Output of a DFT surrogate for known or invented materials (not simulated directly)

* InBiN$_{2}$ (100) [P$\bar{1}$]: ML-r2SCAN ionisation energy 4.37 eV
* Mn$_{2}$O$_{3}$ (100) [Pbcn]: ML-r2SCAN+U ionisation energy 4.95 eV
* ZnCaGe$_{2}$O$_{6}$ (11$\bar{1}$) [C2/c]: ML-r2SCAN ionisation energy 6.82 eV
* SnZr$_{3}$O$_{8}$ (001) [P$\bar{1}$]: ML-r2SCAN ionisation energy 7.13 eV
* Pr$_{5}$As$_{2}$O$_{10}$Cl (010) [C2/m]: ML-r2SCAN+rVV10 (remark: 4f levels left out) ionisation energy 5.12 eV
* Zn$_{3}$LaP$_{3}$ (10$\bar{1}$0) [P6$_{3}$/m]: ML-r2SCAN ionisation energy 4.64 eV
* V$_{4}$La$_{11}$O$_{26}$ (010) [P1]: ML-r2SCAN+rVV10 ionisation energy 3.58 eV
* tetragonal Cs$_3$ZnBr$_5$(112) surface [I4/mcm]: ML-r2SCAN ionisation energy 5.69 eV
* Sc$_{2}$SrS$_{4}$ (100) [Pnma]: ML-r2SCAN ionisation energy 4.94 eV
* AlPrSrO$_{4}$ (114) [I4mm]: ML-r2SCAN (remark: 4f levels left out) ionisation energy 4.88 eV
* CuAgK$_{2}$F$_{6}$ (011) [P2$_{1}$/c]: ML-r2SCAN+U ionisation energy 6.01 eV
* Al4Ga2Fe6Se15 [Cm], (041) surface: ML-r2SCAN+D4 ionisation energy 4.99 eV
* Na2Ge2O3 [Pbcn], (110) surface: ML-r2SCAN+rVV10 ionisation energy 4.19 eV
* La$_{10}$S$_{19}$ (310) [P4$_{2}$/n]: ML-r2SCAN ionisation energy 4.64 eV
* VInO$_{4}$ (100) [I4$_{1}$/amd]: ML-r2SCAN+rVV10 ionisation energy 8.09 eV
* NbCdO$_{3}$ (11$\bar{1}$) [C2/m]: ML-r2SCAN+U ionisation energy 5.94 eV
* SbAsO$_{4}$ (100) [P2$_{1}$/c]: ML-r2SCAN+rVV10 ionisation energy 6.97 eV
* Na4In3GaO8 [R-3m], (11-20) surface: ML-r2SCAN ionisation energy 5.03 eV
* Ga$_{2}$ZnGeAs$_{4}$ (110) [Cmc2$_{1}$]: ML-r2SCAN ionisation energy 5.06 eV
* Be4PoTe3 [P-43m], (100) surface: ML-r2SCAN ionisation energy 5.26 eV
* Sr$_{10}$RbIO$_{15}$ (010) [Pc]: ML-r2SCAN ionisation energy 3.29 eV
* SnGaI$_{3}$ (01$\bar{1}$2) [R$\bar{3}$]: ML-r2SCAN+rVV10 ionisation energy 5.50 eV
* Mg$_{2}$RaSb$_{2}$ (001) [P4/nmm]: ML-r2SCAN+rVV10 ionisation energy 2.38 eV
* MnYSr$_{2}$O$_{5}$ (001) [Pmma]: ML-r2SCAN ionisation energy 4.09 eV